Approximate values from a learned model.

We ran ML-r2SCAN on the (110) face of SrLa₂PtO₅ [P4/mbm, No. 127] and found that its surface energy σ is 1.26 J/m^2. When the (112̄0) face of CuCa₃AlO₅ [R3m, No. 160] is calculated with ML-PBEsol, the surface energy σ is 1.05 J/m^2. We ran ML-r2SCAN on the (010) surface of Pd5Ga3 [Pbam] and found that its surface energy σ is 1.42 J/m^2. When the (10-13) surface of V5CuBi3 [P63/mcm] is calculated with ML-r2SCAN, the surface energy σ is 0.89 J/m^2. When the (101) face of Sr₂Si₅N₈ [Cc, No. 9] is calculated with ML-r2SCAN, the surface energy σ is 1.99 J/m^2. When the (0001) face of Y₂Nb₃Rh₄ [P3̄m1, No. 164] is calculated with ML-r2SCAN+rVV10, the surface energy σ is 1.80 J/m^2. When the (001) face of BiAsO₃ [P2₁/c, No. 14] is calculated with ML-r2SCAN, the surface energy σ is 0.22 J/m^2. We ran ML-r2SCAN on the (213̄4) face of ZrNb₅Tc₂Os₃C₆ [R3̄, No. 148] and found that its surface energy σ is 2.33 J/m^2. We ran ML-r2SCAN+rVV10 on the (11-20) surface of Tl4Cu5Sc9S18 [P31m] and found that its surface energy σ is 0.81 J/m^2. When the (112̄0) face of ZrCuZn [P6̄2m, No. 189] is calculated with ML-r2SCAN, the surface energy σ is 1.94 J/m^2. When the (110) face of TbHfFe₄ [F4̄3m, No. 216] is calculated with ML-r2SCAN, the surface energy σ is 2.10 J/m^2. When the (011) face of BaCu₅Al₇ [Imm2, No. 44] is calculated with ML-r2SCAN, the surface energy σ is 1.08 J/m^2. We ran ML-r2SCAN on the (110) face of Na₂CuF₅ [Imm2, No. 44] and found that its surface energy σ is 0.30 J/m^2. We ran ML-r2SCAN on the (105) face of Hf₄MnRu₃ [P4/mmm, No. 123] and found that its surface energy σ is 2.45 J/m^2. When the (11-20) surface of Cu5Ir3Pt7 [P3m1] is calculated with ML-r2SCAN, the surface energy σ is 2.04 J/m^2. When the (100) face of U₂Ni₂Al [P4/mbm, No. 127] is calculated with ML-r2SCAN, the surface energy σ is 1.67 J/m^2. We ran ML-r2SCAN on the (001) face of TbCo₂Ge₂ [I4/mmm, No. 139] and found that its surface energy σ is 1.48 J/m^2. We ran ML-r2SCAN on the (101) face of marcasite chromium diantimonide and found that its surface energy σ is 0.73 J/m^2. When the (101) face of YSBr [P4/nmm, No. 129] is calculated with ML-r2SCAN, the surface energy σ is 0.35 J/m^2. When the (011) face of U₈VMo₂Nb [Pmmm, No. 47] is calculated with ML-LDA, the surface energy σ is 2.63 J/m^2. We ran ML-r2SCAN on the (021) surface of Hf3RhO6 [Cmm2] and found that its surface energy σ is 1.32 J/m^2. When the (112̄0) face of Hf₆FeGa₂ [P6̄2m, No. 189] is calculated with ML-r2SCAN, the surface energy σ is 1.89 J/m^2. We ran ML-r2SCAN+rVV10 on the (001) face of Hf₂InAs₃ [P4̄m2, No. 115] and found that its surface energy σ is 0.88 J/m^2. We ran ML-r2SCAN on the (121) face of Co₄As [I4/m, No. 87] and found that its surface energy σ is 1.35 J/m^2. We ran ML-r2SCAN on the (11̄0) face of Ca₁₆ZrGe₁₅O₄₈ [P1̄, No. 2] and found that its surface energy σ is 1.34 J/m^2. When the (0001) face of TaMnCo₄ [P3m1, No. 156] is calculated with ML-r2SCAN, the surface energy σ is 2.52 J/m^2. We ran ML-r2SCAN+rVV10 on the (111) face of Ge₃LiTe₄ [Pmm2, No. 25] and found that its surface energy σ is 0.37 J/m^2. When the (213̄0) face of Na₂Pb₂O [P6₃/mmc, No. 194] is calculated with ML-r2SCAN, the surface energy σ is 0.34 J/m^2. When the (0001) face of BaZnOTe [P3m1, No. 156] is calculated with ML-r2SCAN, the surface energy σ is 0.49 J/m^2. We ran ML-r2SCAN on the (202̄5) face of Sc₅Zr₂Ta₃Li₁₀ [R3m, No. 160] and found that its surface energy σ is 1.04 J/m^2. When the (101) face of MgSnGe₂Se₄ [P4̄m2, No. 115] is calculated with ML-r2SCAN, the surface energy σ is 0.20 J/m^2. We ran ML-r2SCAN on the (100) surface of LiSbSe2 [Fd-3m] and found that its surface energy σ is 0.22 J/m^2.